Surrogate-model predictions for known or invented materials (not calculations):

1. Ga6 Hf1 Ni12 Pt12 Ta1 (001) [P1]: ML-r2SCAN meta-GGA work function φ 4.88 eV